Surrogate-model predictions (not first-principles results)

Q: What does ML-r2SCAN with spin–orbit coupling give for In2Ga2Sn3PbO10 in Cmc21?
A: The valence spin splitting is 0.47 meV.